Surrogate-model predictions

We ran ML-estimated HSE06 on the As–Be complex (As<sub>Te</sub>–Be<sub>Cd</sub>) in zinc-blende cadmium(II) telluride and found that its pair binding energy ((As<sub>Te</sub>–Be<sub>Cd</sub>)<sup>•</sup> from As<sub>Te</sub><sup>•</sup> + Be<sub>Cd</sub><sup>×</sup>, isolated defects minus complex) is 0.17 eV.
When the As–Ti complex (As<sub>N</sub>–Ti<sub>Al</sub>) in wurtzite aluminium nitride is calculated with ML-estimated HSE06, the pair binding energy ((As<sub>N</sub>–Ti<sub>Al</sub>)<sup>•••</sup> from As<sub>N</sub><sup>••</sup> + Ti<sub>Al</sub><sup>•</sup>, isolated defects minus complex) is -0.63 eV.
We ran surrogate HSE06 on the Ga–Zn complex (Ga<sub>Ge</sub>–Zn<sub>Ge</sub>) in diamond-cubic germanium (Fd-3m) and found that its pair binding energy ((Ga<sub>Ge</sub>–Zn<sub>Ge</sub>)′′′ from Ga<sub>Ge</sub>′ + Zn<sub>Ge</sub>′′, isolated defects minus complex) is -0.88 eV.
We ran surrogate HSE06 on the N–Co complex (N<sub>Si</sub>–Co<sub>i</sub>) in c-elemental silicon and found that its pair binding energy ((N<sub>Si</sub>–Co<sub>i</sub>)<sup>×</sup> from N<sub>Si</sub>′ + Co<sub>i</sub><sup>•</sup>, isolated defects minus complex) is 1.57 eV.
We ran surrogate r2SCAN on Se interstitial migration in monoclinic zirconium(IV) oxide (P2<sub>1</sub>/c) (neutral charge state) and found that its migration barrier is 2.02 eV.
When Ni on B's site next to O on N's site in BN (F-43m) is calculated with ML-HSE06, the pair binding energy ((Ni<sub>B</sub>–O<sub>N</sub>)′′ from Ni<sub>B</sub>′′ + O<sub>N</sub><sup>×</sup>, isolated defects minus complex) is 3.64 eV.
We ran ML-HSE06 on the Mn–O complex (Mn<sub>Ga</sub>–O<sub>i</sub>) in zinc-blende gallium(III) antimonide (remark: shallow levels aren't counted) and found that its acceptor ionization energy (0/-1) is 0.27 eV.
When As interstitial migration in zinc-blende gallium monophosphide (F-43m) (3+ charge state) is calculated with estimated HSE06, the migration barrier is 1.52 eV.
We ran ML-predicted HSE06 on the Li–Sr complex (Li<sub>Sc</sub>–Sr<sub>Sc</sub>) in cubic scandium sesquioxide (Ia-3) (remark: shallow levels aren't counted) and found that its transition level ε(-1/-2) measured from the VBM is 1.74 eV.
When the Br–vacancy complex (Br<sub>O</sub>–Va<sub>Zr</sub>) in hafnium zirconate (Pc) (ordered mixed crystal) is calculated with ML-HSE06, the pair binding energy ((Br<sub>O</sub>–Va<sub>Zr</sub>)′ from Br<sub>O</sub><sup>•</sup> + Va<sub>Zr</sub>′′, isolated defects minus complex) is 3.12 eV.
When the vacancy–F complex (Va<sub>C</sub>–F<sub>i</sub>) in 4H-carborundum is calculated with estimated HSE06, the pair binding energy ((Va<sub>C</sub>–F<sub>i</sub>)′ from Va<sub>C</sub><sup>×</sup> + F<sub>i</sub>′, isolated defects minus complex) is 1.97 eV.
We ran estimated HSE06 on the Ge–Ti complex (Ge<sub>Mo</sub>–Ti<sub>Mo</sub>) in 2H-moly disulfide (P6<sub>3</sub>/mmc) and found that its pair binding energy (neutral defects, isolated defects minus complex) is 0.06 eV.
When the Ga–Mg complex (Ga<sub>Sn</sub>–Mg<sub>Sn</sub>) in rutile tin(IV) oxide (P4<sub>2</sub>/mnm) is calculated with ML-predicted HSE06 (remark: shallow levels aren't counted), the transition level ε(-1/-2) measured from the VBM is 1.56 eV.
When the Ru–vacancy pair moving on the Si sublattice in orthorhombic nickel monosilicide (Pnma) is calculated with ML-predicted r2SCAN, the migration barrier is 1.81 eV.
When the Al–S complex (Al<sub>W</sub>–S<sub>Se</sub>) in 2H-tungsten(IV) selenide is calculated with estimated HSE06, the pair binding energy (neutral defects, isolated defects minus complex) is 0.22 eV.
When the Cl–vacancy pair moving on the O sublattice in hexagonal lanthanum sesquioxide (P-3m1) (1- charge state) is calculated with ML-HSE06, the migration barrier is 2.91 eV.
When the K–Sr complex (K<sub>Hf</sub>–Sr<sub>Hf</sub>) in monoclinic hafnium(IV) oxide is calculated with ML-predicted HSE06, the pair binding energy (Fermi level at the host's own trapped hole's level, isolated defects minus complex) is 0.01 eV.
When the Cl–Y complex (Cl<sub>O</sub>–Y<sub>Ge</sub>) in α-quartz germanium(IV) oxide (P3<sub>1</sub>21) is calculated with estimated HSE06 (remark: shallow levels aren't counted), the donor ionization energy (+1/0) is 4.1 eV.
When Sn on Hf's site next to Sn on Hf's site in HfSiO4 (I41/amd) is calculated with estimated HSE06, the pair binding energy (neutral defects, isolated defects minus complex) is -0.04 eV.
We ran ML-HSE06 on the Fe–F complex (Fe<sub>Ga</sub>–F<sub>i</sub>) in β-gallium sesquioxide (C2/m) and found that its pair binding energy ((Fe<sub>Ga</sub>–F<sub>i</sub>)′′ from Fe<sub>Ga</sub>′ + F<sub>i</sub>′, isolated defects minus complex) is -0.13 eV.
We ran ML-HSE06 on the Br–Re complex (Br<sub>N</sub>–Re<sub>Ga</sub>) in wurtzite gallium mononitride and found that its pair binding energy ((Br<sub>N</sub>–Re<sub>Ga</sub>)′ from Br<sub>N</sub><sup>×</sup> + Re<sub>Ga</sub>′, isolated defects minus complex) is 1.26 eV.
When Bi interstitial migration in rhombohedral lanthanum aluminium oxide (R-3c) (5+ charge state) is calculated with estimated r2SCAN, the migration barrier is 3.06 eV.
When the Cu–K complex (Cu<sub>i</sub>–K<sub>i</sub>) in α-aluminum(III) oxide is calculated with estimated HSE06 (remark: shallow levels aren't counted), the transition level ε(+4/+3) measured from the VBM is 0.49 eV.
When the Zr–H complex (Zr<sub>Ti</sub>–H<sub>i</sub>) in tetragonal strontium titanium trioxide (I4/mcm) is calculated with estimated HSE06, the pair binding energy ((Zr<sub>Ti</sub>–H<sub>i</sub>)<sup>•</sup> from Zr<sub>Ti</sub><sup>×</sup> + H<sub>i</sub><sup>•</sup>, isolated defects minus complex) is -0.17 eV.